Learned estimates of DFT results (not simulated directly)

With ML-hybrid DFT (HSE06), we obtain for the (110) surface of PdSb2O4 in P42/mbc (from the bulk band edges) an ionization energy of 5.6 eV.